# Output of a DFT surrogate

With ML-r2SCAN+rVV10, we obtain for orthorhombic Ca7Nb3N2 (calcium niobium nitride) (Cmmm) a cohesive energy per atom with spin-orbit coupling (SOC) of 4.17 eV/atom.
Calculations on trigonal ZrTaCuPt2Rh2 (P3) with ML-r2SCAN yield a cohesive energy per atom with spin-orbit coupling (SOC) of 6.09 eV/atom.
Calculations on tetragonal intermetallic BaPtFe3 (I4mm) with ML-r2SCAN yield a cohesive energy per atom with spin-orbit coupling (SOC) of 4.18 eV/atom.
Calculations on MgIr2As4 (R-3m) with ML-r2SCAN yield a cohesive energy per atom with spin-orbit coupling (SOC) of 4.11 eV/atom.
Calculations on tetragonal intermetallic HfTaNb2 (P4/mmm) with ML-r2SCAN yield a cohesive energy per atom with spin-orbit coupling (SOC) of 6.51 eV/atom.
Calculations on Ta3V2Mo (Cmmm) with ML-r2SCAN yield a cohesive energy per atom with spin-orbit coupling (SOC) of 6.35 eV/atom.
Calculations on monoclinic intermetallic Ti4Ta4Mo3 (C2/m) with ML-r2SCAN yield a cohesive energy per atom with spin-orbit coupling (SOC) of 6.03 eV/atom.
With ML-r2SCAN+rVV10, we obtain for La3InSe2 (Immm) a cohesive energy per atom with spin-orbit coupling (SOC) of 5.08 eV/atom.
With ML-r2SCAN, we obtain for tetragonal Hf8Ti4Mn3Ge9 (hafnium titanium manganese germanide) (I-4m2) a cohesive energy per atom with spin-orbit coupling (SOC) of 5.31 eV/atom.
With ML-r2SCAN+rVV10, we obtain for orthorhombic Cs2Li2HfTe4 (cesium lithium hafnium telluride) (C222) a cohesive energy per atom with spin-orbit coupling (SOC) of 3.46 eV/atom.
Calculations on hexagonal intermetallic YAu2 (P6/mmm) with ML-r2SCAN yield a cohesive energy per atom with spin-orbit coupling (SOC) of 4.61 eV/atom.
Calculations on monoclinic intermetallic Hf8NbOs2 (C2/m) with ML-r2SCAN yield a cohesive energy per atom with spin-orbit coupling (SOC) of 6.61 eV/atom.